crystal & symmetry & theory & effective mass of holes [m_e] \\
\hline
Cs$_2$FeCl$_4$ & I4/mmm, tetragonal & ML-r2SCAN+U+rVV10 & 7.1 \\